Properties predicted by machine learning for materials that may not exist (not simulated directly):

crystal  symmetry  theory  remark  highest optical phonon frequency at Γ [cm-1]
InBa2SbO6  Fm-3m, cubic  ML-r2SCAN  without LO-TO splitting  758